Machine-learning estimates, not calculations

At the estimated HSE level, the Ga_Ge–O_i complex in rutile germanium dioxide (remark: shallow levels aren't counted) shows a transition level below conduction band (+1/0) of 3.4 eV.